These calculated values have been blurred a little, so none is exact

Task: estimate the approximate HSE06 result for Y substituting for Zr directly beside a single W atom replacing Hf in HfZrO4 [Pc] (an ordered alloy) (remark: some electrons of W_Hf–Y_Zr(-5) may be the host's own; some electrons of W_Hf–Y_Zr(-7) may be the host's own; W_Hf–Y_Zr(-7) may not be converged).
Answer: -5/-7 ionization level above the VBM 5.62 eV

Task: estimate the approximate HSE06 result for S on the O sublattice as a nearest neighbour of La substituting for Hf in monoclinic HfO2 [P21/c] (remark: a level of La_Hf–S_O may be missing).
Answer: +1/-1 ionization level above the VBM 2.04 eV

Task: estimate the approximate HSE06 result for a complex of Si replacing an Al atom and the Al vacancy in alpha-Al2O3 [R-3c] (remark: Si_Al–v_Al(-4) may not be converged; Si_Al–v_Al can rearrange into a lower defect).
Answer: -2/-4 thermodynamic level (from VBM) 7.9 eV

Q: What does approximate HSE06 give for substitutional hafnium on the zirconium sublattice next to silicon in place of one zirconium atom in monoclinic ZrO2 (remark: some electrons of Hf_Zr–Si_Zr(-2) may be the host's own)?
A: The -1/-2 thermodynamic level (from VBM) is 4.63 eV.

Task: estimate the approximate HSE06 result for the 1NN complex of substitutional Fe on the Ga site with an empty N lattice site in wurtzite GaN.
Answer: E(+1/0) − E_VBM 1.34 eV

Task: estimate the approximate HSE06 result for interstitial H immediately neighbouring a single P atom replacing Si in HfSiO4 [I41/amd].
Answer: E(+2/0) − E_VBM 3.87 eV

Q: What does approximate HSE06 give for the 1NN complex of substitutional Mg on the Al site with substitutional O on the N site in wurtzite AlN (remark: at or just beyond a band edge in HSE06)?
A: The E(0/-2) − E_VBM is 6.16 eV.

Task: estimate the approximate HSE06 result for tin substituting for gallium paired with substitutional zinc on the gallium sublattice in β-Ga2O3.
Answer: E(+1/0) − E_VBM 0.55 eV

Q: What does approximate HSE06 give for the F_O-H_i complex in C-type Sc2O3?
A: The +2/0 level, VBM-referenced is 3.5 eV.